Estimated by a model fitted to DFT

Within ML-predicted hybrid DFT (HSE06), interstitial F next to interstitial Fe in C (Fd-3m) (remark: shallow levels aren't counted) is found to have a donor level (+/0) above E<sub>v</sub> of 1.77 eV.
Within surrogate hybrid DFT (HSE06), the Be–W complex (Be<sub>Al</sub>–W<sub>Al</sub>) in B3 aluminum arsenide is found to have a binding energy ((Be<sub>Al</sub>–W<sub>Al</sub>)<sup>0</sup> formed from Be<sub>Al</sub><sup>-</sup> + W<sub>Al</sub><sup>+</sup>, positive = bound) of 0.41 eV.
The Ga–La complex (Ga<sub>Al</sub>–La<sub>Al</sub>) in θ-alumina (C2/m) was studied in ML-hybrid DFT (HSE06), where its binding energy ((Ga<sub>Al</sub>–La<sub>Al</sub>)<sup>+</sup> formed from Ga<sub>Al</sub><sup>0</sup> + La<sub>Al</sub><sup>+</sup>, positive = bound) equals 0.09 eV.
Na on Zr's site next to P on O's site in HfZrO4 (Pc) (an ordered alloy) was studied in surrogate hybrid DFT (HSE06) (remark: shallow levels aren't counted), where its transition level (2-/4-) above E<sub>v</sub> equals 3.41 eV.
The In–Co complex (In<sub>Hf</sub>–Co<sub>i</sub>) in baddeleyite-type hafnium oxide was studied in surrogate hybrid DFT (HSE06) (remark: shallow levels aren't counted), where its acceptor level (0/-) above E<sub>v</sub> equals 4.28 eV.
Within ML-predicted hybrid DFT (HSE06), Al<sub>i</sub> migration in zirconia (P2<sub>1</sub>/c) (monoclinic, charge state +1) is found to have a migration barrier of 2.4 eV.
Within ML-predicted hybrid DFT (HSE06), a defect pair of a missing N atom and a Zn dopant on a B site in hexagonal BN is found to have a binding energy ((Zn<sub>B</sub>–V<sub>N</sub>)<sup>0</sup> formed from Zn<sub>B</sub><sup>-</sup> + V<sub>N</sub><sup>+</sup>, positive = bound) of 4.18 eV.
The Be–Cu complex (Be<sub>Si</sub>–Cu<sub>Si</sub>) in sinoite (disilicon dinitride oxide) was studied in ML-estimated hybrid DFT (HSE06), where its binding energy ((Be<sub>Si</sub>–Cu<sub>Si</sub>)<sup>3-</sup> formed from Be<sub>Si</sub><sup>2-</sup> + Cu<sub>Si</sub><sup>-</sup>, positive = bound) equals -0.71 eV.
The As–Sr complex (As<sub>In</sub>–Sr<sub>In</sub>) in CuAu-I ordered In<sub>0.5</sub>Ga<sub>0.5</sub>As (ordered alloy structure) was studied in ML-hybrid DFT (HSE06), where its binding energy (neutral defects, positive = bound) equals 1.08 eV.
Within ML-predicted hybrid DFT (HSE06), the F–Y complex (F<sub>N</sub>–Y<sub>Ga</sub>) in wurtzite gallium nitride (P6<sub>3</sub>mc) is found to have a binding energy (neutral defects, positive = bound) of 0.8 eV.
The S–O complex (S<sub>O</sub>–O<sub>i</sub>) in rutile titanium dioxide (P4<sub>2</sub>/mnm) was studied in ML-hybrid DFT (HSE06), where its binding energy ((S<sub>O</sub>–O<sub>i</sub>)<sup>4+</sup> formed from S<sub>O</sub><sup>4+</sup> + O<sub>i</sub><sup>0</sup>, positive = bound) equals 1.21 eV.
Na on W's site next to interstitial O in 2H-WSe2 (P63/mmc) was studied in ML-hybrid DFT (HSE06) (remark: shallow levels aren't counted), where its donor level (+/0) above E<sub>v</sub> equals 0.14 eV.
Nb on Mo's site next to Zr on Mo's site in 2H-MoS2 (P63/mmc) was studied in ML-predicted hybrid DFT (HSE06) (remark: shallow levels aren't counted), where its triple acceptor level (2-/3-) above E<sub>v</sub> equals 0.57 eV.
Within ML-estimated hybrid DFT (HSE06), C on Ge's site next to Lu on Ge's site in zinc-blende SiGe (F-43m) (an ordered alloy) (remark: shallow levels aren't counted) is found to have a donor level (+/0) above E<sub>v</sub> of 0.14 eV.
The Be–S complex (Be<sub>Si</sub>–S<sub>O</sub>) in α-quartz silica (P3<sub>2</sub>21) was studied in ML-estimated hybrid DFT (HSE06), where its binding energy (neutral defects, positive = bound) equals 4.26 eV.
Be on Si's site next to Ti on Hf's site in HfSiO4 (I41/amd) was studied in ML-estimated hybrid DFT (HSE06), where its binding energy (neutral defects, positive = bound) equals 0.44 eV.
Within ML-predicted DFT (r2SCAN), S<sub>i</sub> migration in calcium fluoride (Fm-3m) (fluorite-type, charge state 0) is found to have a migration barrier of 0.63 eV.
S<sub>i</sub> migration in silicon nitride (P6<sub>3</sub>/m) (β-phase, charge state +2) was studied in surrogate hybrid DFT (HSE06), where its migration barrier equals 0.84 eV.
The P–Si complex (P<sub>O</sub>–Si<sub>O</sub>) in cubic yttrium oxide was studied in ML-estimated hybrid DFT (HSE06) (remark: shallow levels aren't counted), where its transition level (-/3-) above E<sub>v</sub> equals 4.54 eV.
The Co–Cr complex (Co<sub>i</sub>–Cr<sub>i</sub>) in c-silicon was studied in ML-hybrid DFT (HSE06), where its binding energy ((Co<sub>i</sub>–Cr<sub>i</sub>)<sup>0</sup> formed from Co<sub>i</sub><sup>0</sup> + Cr<sub>i</sub><sup>0</sup>, positive = bound) equals 0.58 eV.
Within estimated hybrid DFT (HSE06), S on O's site next to S on O's site in bixbyite In2O3 (Ia-3) is found to have a binding energy ((S<sub>O</sub>–S<sub>O</sub>)<sup>4+</sup> formed from S<sub>O</sub><sup>2+</sup> + S<sub>O</sub><sup>2+</sup>, positive = bound) of -0.2 eV.
The I–vacancy pair moving on the O sublattice in gallium oxide (C2/m) (β-phase, charge state +1) was studied in ML-estimated hybrid DFT (HSE06), where its migration barrier equals 3.67 eV.
Within ML-predicted hybrid DFT (HSE06), the Mn–K complex (Mn<sub>La</sub>–K<sub>i</sub>) in A-lanthanum oxide is found to have a binding energy (neutral defects, positive = bound) of 3.33 eV.
Within ML-estimated hybrid DFT (HSE06), the F–Ni complex (F<sub>O</sub>–Ni<sub>i</sub>) in alpha-quartz germanium dioxide (P3<sub>1</sub>21) (remark: shallow levels aren't counted) is found to have a transition level (+/-) above E<sub>v</sub> of 4.21 eV.